ML estimates for known or invented materials.

With ML-r2SCAN+U, we obtain for Au3Zr2VO6 in C2/m a CBM effective mass of 1.73 m_e.

With ML-r²SCAN, we obtain for CsNaCaI3Br in Pmc21 a CBM effective mass of 0.50 m_e.